The following values are all machine-learning estimates of the named functional's results, rather than calculations or measurements. Some random noise has been added.

Next is Mo(110) bonded to Y₂Si₂O₇(110) with a sheet density of 1.3e15 C atoms per cm² in between (remark: this method failed a lab check: a work of adhesion's change between two substrates), where ML-r²SCAN+rVV10 puts the relaxed work of separation (cost per unit area of detaching the film, with the impurity on the more favourable face) at about 0.21 J/m2.
Here the attachment energy (one extra neutral interstitial joining a neutral cluster, positive if bound) for Si containing the Pt_i defect attached to a vacancy whose nearest neighbours include four Ge is given by ML-HSE06 hybrid DFT as 3.9 eV.
Based on ML-HSE06 hybrid DFT, the E_bind (neutral defects, energy released on pairing) for a vacancy of Zn next to Na on Zn's site in ZnTe (F-43m) is estimated at 0.3 eV.
ML-HSE06 hybrid DFT | a hafnium atom occupying a zinc lattice site neighboring interstitial hydrogen (Hf_Zn–Hᵢ) in ZnTe (zinc telluride) | E_b (energy cost of separating the pair) for neutral pair from neutral constituents | 2.4 eV
For the interface segregation energy (lowest-energy interface site minus semiconductor bulk site) of Ni at an interstitial site placed at the Ru₂Si-on-Ge(110) interface (remark: an idealized interface), ML-r2SCAN meta-GGA yields -2.69 eV.
The ML-HSE06 hybrid DFT value of the binding energy (energy released on pairing) for neutral pair from neutral constituents for the S_Si-Ru_i associate in silicon is 0.9 eV.
For the binding energy (isolated defects minus complex) for neutral pair from neutral constituents of N at an interstitial site next to vanadium at an interstitial site in fluorite CaF2, ML-HSE06 hybrid DFT yields 7.2 eV.
Based on ML-HSE06 hybrid DFT, the complex binding energy for neutral pair from neutral constituents (isolated defects minus complex) for S on O's site next to interstitial F in alpha-SnO (P4/nmm) is estimated at about 0.3 eV.
The table lists the ML-HSE06 hybrid DFT Eb for neutral defects (positive means attraction) for Li on La's site next to interstitial Au in hexagonal La2O3 (P-3m1) as 2.78 eV.
